Machine-learning estimates, not calculations

compound	symmetry	case	theory	result
La2O3	-	Ta atom at an interstitial site in the +5 charge state, hexagonal	ML-r2SCAN	migration barrier 2.27 eV
Cu2O	Pn-3m	interstitial Nb atom with charge +5, cuprite	ML-r2SCAN	migration barrier 1.07 eV
HfSiO4	I41/amd	interstitial C diffusion, zircon-type, charge 0	ML-predicted r2SCAN	activation energy for migration 1.52 eV
ZnO	P63mc	selenium migration by the interstitial mechanism, wurtzite, charge 0	ML-r2SCAN	migration barrier 0.79 eV
BAs	F-43m	zirconium hopping via vacancies, zinc-blende, on B's site, paired with a vacancy of B, charge -1	ML-r2SCAN	migration barrier 3.63 eV
YOF	R-3m	vanadium migration by the interstitial mechanism, rhombohedral, charge +3	surrogate HSE06 hybrid DFT	migration barrier 1.53 eV
AlAs	-	interstitially diffusing Sn in the +2 charge state, zinc-blende	ML-HSE06	diffusion barrier 1.44 eV
zircon, ZrSiO4	-	+3 state of N on the O site paired with a O vacancy	ML-r2SCAN	migration enthalpy 2.05 eV
Al2O3	-	Na_Al–V_Al complex in the -5 charge state, corundum	surrogate r2SCAN	energy barrier for diffusion (excluding formation) 2.5 eV
NiSi2	Fm-3m	substitutional In on the Si sublattice diffusing with a Si vacancy, fluorite-type	ML-predicted r2SCAN	migration energy 1.96 eV
BeO	P63mc	P interstitial carrying total charge -1, wurtzite	ML-estimated HSE06	rate-limiting migration barrier 1.49 eV
GaN	P63mc	+5 state of interstitially diffusing Ta, wurtzite	ML-estimated HSE06	migration enthalpy 1.88 eV
TaN	-	N-site Ga with an adjacent N vacancy, WC-type	estimated r2SCAN	diffusion barrier 4.97 eV
ZrO2	P21/c	0 state of the Si interstitial, monoclinic	surrogate HSE06	migration energy 2.2 eV
germanium	-	Ge-site W with an adjacent Ge vacancy with charge +3	estimated r2SCAN	long-range migration barrier 1.56 eV
SnO	P4/nmm	+2 state of mobile interstitial Pd, tetragonal	surrogate r2SCAN	long-range migration barrier 0.92 eV
Si	Fd-3m	Co migration by the vacancy mechanism, diamond-cubic, on Si's site, paired with a vacancy of Si, charge -2	surrogate r2SCAN	energy barrier for diffusion (excluding formation) 1.34 eV
C	-	Mo_C–V_C complex, q = +1, diamond-cubic	ML-estimated r2SCAN	migration enthalpy 9.2 eV
YF3	Pnma	interstitial Hf atom in the 0 charge state, orthorhombic	estimated r2SCAN	migration energy 1.2 eV
3C-SiC	-	W_Si–V_Si pair in the -1 charge state	ML-r2SCAN	rate-limiting migration barrier 4.08 eV
MgO	-	As_int carrying total charge 0, rock-salt	ML-r2SCAN	migration energy 0.66 eV
rock-salt TiC	-	W_C + V_C complex	ML-estimated r2SCAN	rate-limiting migration barrier 4.76 eV
TiO2	P42/mnm	Ta_i [+3], rutile	ML-estimated r2SCAN	energy barrier for diffusion (excluding formation) 1.74 eV
fcc Ag	-	Mo substituting Ag and migrating via a Ag vacancy	ML-estimated r2SCAN	migration barrier 0.71 eV